Q: What does ML-DFT-r2SCAN give for the monoclinic AuBiO<sub>3</sub> (010) surface (space group P2<sub>1</sub>/c)?
A: The surface energy σ is 0.48 J m-2.